Estimates from a network trained on simulations (not calculations):

amorphous Sn69Zr25Ti6 oxide by ML-r2SCAN+rVV10 (remark: a learned potential made the glass) → mass density ρm 6.14 g/cm3
amorphous Al54La25Hf17Sr4 oxide by ML-r2SCAN+rVV10 (remark: a learned potential made the glass) → mass density ρm 5.32 g/cm3
amorphous YTiSiOx (Y:Ti:Si = 55:27:18) by ML-r2SCAN+rVV10 (remark: a learned potential made the glass) → mass density ρm 4.46 g/cm3
amorphous ZnGeWSnOx (Zn:Ge:W:Sn = 39:36:16:9) by ML-r2SCAN+rVV10 (remark: a learned potential made the glass) → mass density ρm 5.41 g/cm3
amorphous Ca-Sc-O-N (cation ratio Ca:Sc = 73:27, N/(N+O) = 0.38) by ML-r2SCAN+rVV10 (remark: a learned potential made the glass) → mass density ρm 3.05 g/cm3
amorphous SnSiZnOx (Sn:Si:Zn = 73:14:13) by ML-r2SCAN+rVV10 (remark: a learned potential made the glass) → mass density ρm 5.90 g/cm3
amorphous Si8Ge8Te68Se16 by ML-r2SCAN+rVV10 (remark: a learned potential made the glass) → mass density ρm 5.09 g/cm3
amorphous Se37Sn35Mg14Zr14 oxide by ML-r2SCAN+rVV10 (remark: a learned potential made the glass) → mass density ρm 5.08 g/cm3
amorphous Zr-Al-O-N (cation ratio Zr:Al = 80:20, N/(N+O) = 0.56) by ML-r2SCAN+rVV10 (remark: a learned potential made the glass) → mass density ρm 5.21 g/cm3
amorphous Ta39Zr32Ti29 oxide by ML-r2SCAN+rVV10 (remark: a learned potential made the glass) → mass density ρm 6.14 g/cm3
amorphous InTiSiOx (In:Ti:Si = 49:27:24) by ML-r2SCAN+rVV10 (remark: a learned potential made the glass) → mass density ρm 5.01 g/cm3
amorphous tin tellurium silicon germanium oxide (Sn0.57Te0.24Si0.1Ge0.09O2) by ML-r2SCAN+rVV10 (remark: a learned potential made the glass) → mass density ρm 5.62 g/cm3